Estimated by a model fitted to DFT

surrogate HSE06 hybrid DFT run on 4H-silicon carbide in P63mc, Mn at an interstitial site next to Ti at the Si position finished: binding energy (positive if they attract) (Ti_Si(-1) + Mn_i(0) → Ti_Si–Mn_i(-1)) = 1.16 eV
ML-estimated HSE06 hybrid DFT run on polar orthorhombic hafnium oxide in Pca21, Fe at the Hf position next to C at the Hf position (remark: shallow levels aren't counted) finished: transition level below conduction band (+4/+3) = 5.78 eV
surrogate r2SCAN meta-GGA run on tetragonal zirconia, O-vacancy-assisted migration of O-site C, 2+ charge state finished: migration barrier = 1.61 eV